Values estimated by a neural network for materials that may not exist (not calculations):

According to ML-HSE06 with spin–orbit coupling, the InxGa1−xAs (x = 0.5)/InxAl1−xAs (x = 0.6875) interface (substrate: Al0.25Ga0.75Sb(001)) (remark: this method failed a lab check) has a band offset CBM(In0.6875Al0.3125As) − CBM(In0.5Ga0.5As) of 0.31 eV.
At the ML-r²SCAN+U level, NiMnFe4O8 (Pnma) shows a bulk modulus B of 184 GPa.
According to ML-r²SCAN+rVV10, BeO(10-10) deposited on LuPO4(100) (remark: this method failed a lab check) has a work of separation of 0.99 J m-2.
According to ML-r²SCAN+rVV10 with HSE06 band edges, the GdGaO3(001)/La2Zr2O7(110) heterojunction (remark: 4f levels left out) has a band offset VBM(GdGaO3) − VBM(La2Zr2O7) of -0.34 eV.
According to ML-r²SCAN+rVV10 with HSE06 band edges, a VTe2 contact to single-layer Sb2Te3 (remark: this method failed a lab check) has a φBn of 0.31 eV.
At the ML-r²SCAN with HSE06's shift level, amorphous P62Ca29Zr9 oxide (remark: a learned potential made the glass; this method failed a lab check) shows an estimated optical band gap (Tauc) of 6.18 eV.
According to ML-DFT (r2SCAN), hexagonal C7Ti5W2 (P-6) has a bulk modulus B of 295 GPa.
At the ML-r²SCAN+rVV10 with HSE06 band edges level, hexagonal C(0001) on an As2O5(101) substrate (remark: this method failed a lab check) shows a φBn of 0.32 eV.
According to ML-r²SCANh, orthorhombic O9Sr4Ta2 (Ima2) has an ion-clamped dielectric constant of 3.61.
At the ML-r²SCAN+rVV10 with HSE06 band edges level, P4/nmm PbClF(001) on R3m BaTiO3(11-20) shows a band offset VBM(PbClF) − VBM(BaTiO3) of -0.21 eV.
At the ML-DFT (r2SCAN) level, hexagonal AlCu2Zr (P63/mmc) shows an estimated energy band gap of 0.00 eV.
According to ML-r²SCAN+D3, amorphous As39Mg8Te20Se33 (remark: a learned potential made the glass) has an estimated E_gap (excl. tail states) of 1.42 eV.